# Predictions of a model fitted to DFT for possibly hypothetical materials (not calculations)

ML-r²SCAN predicts that Tm2MoC (No. 166) has a daylight through a 10 nm film of 30.0 %.
ML-r²SCAN gives Ti6Ni3Sb2Mo10P4 (No. 160) a daylight through a 10 nm film of 14.5 %.
ML-r²SCAN predicts that Ac4MgSc4Se7S3 (No. 87) has a daylight through a 10 nm film of 79.8 %.
ML-r²SCAN gives Tb2Zr3Sc10Si5 (No. 38) a daylight through a 10 nm film of 26.7 %.
ML-r²SCAN gives Li3Tl (No. 225) a daylight through a 10 nm film of 71.9 %.
ML-r²SCAN predicts that Y12Al12Ga5Ni5Sn2 (Immm) has a daylight through a 10 nm film of 22.3 %.
ML-r²SCAN predicts that La12Au6Ga (No. 204) has a daylight through a 10 nm film of 29.3 %.
ML-r²SCAN predicts that Ba2Sc3P5Se5 (P4/nmm) has a daylight through a 10 nm film of 49.0 %.
ML-r²SCAN predicts that HfCoZnAl (No. 160) has a daylight through a 10 nm film of 23.7 %.
ML-r²SCAN predicts that Ti2Ni12Sb7 (No. 174) has a daylight through a 10 nm film of 28.1 %.
ML-r²SCAN predicts that La12Zn3CuPd8 (No. 166) has a daylight through a 10 nm film of 33.7 %.
ML-r²SCAN predicts that Ba2Ni3AuGe4 (No. 115) has a daylight through a 10 nm film of 39.6 %.
ML-r²SCAN gives Ba3Pd5 (Cmcm) a daylight through a 10 nm film of 30.4 %.
ML-r²SCAN gives Pd4AgP (C2/c) a daylight through a 10 nm film of 29.0 %.
ML-r²SCAN gives Mo6ZnV (No. 200) a daylight through a 10 nm film of 12.1 %.
ML-r²SCAN predicts that CaMg2Ga6 (P6/mmm) has a daylight through a 10 nm film of 13.3 %.